Rough figures, taken from calculations and perturbed at random

Calculations on substitutional Be on the Ga sublattice paired with a Sn_Ga substitution in monoclinic Ga2O3 with approximate HSE06 yield a complex binding energy for total charge +1 of 0.14 eV. With approximate HSE06, we obtain for Al occupying one Zr site directly beside the Y-on-Hf substitution in HfZrO4 (Pc) (an ordered alloy) a fixed-charge binding energy (q = -2) of -0.08 eV. Calculations on Mg substituting for Zr paired with a Ta_Zr substitution in monoclinic ZrO2 with approximate HSE06 (remark: the host may rearrange around Mg_Zr–Ta_Zr(+2); the host may rearrange around Mg_Zr(+1)) yield a binding energy of the pair in charge state +2 of 0.39 eV. With approximate HSE06, we obtain for the S-on-O substitution next to one Hf atom in place of a host Si atom in α-quartz SiO2 an energy lowering upon pairing, Hf_Si(0) + S_O(0) → Hf_Si–S_O(0) of 0.02 eV.